{"formula": "interface of KSbO₃ with BaTiO₃, strained to SrTiO₃ (001)", "xc": "an ML model of a dielectric-dependent hybrid with spin–orbit coupling", "remark": "this method failed a lab check", "barrier height for holes going from the first layer to the second layer [eV]": -0.80}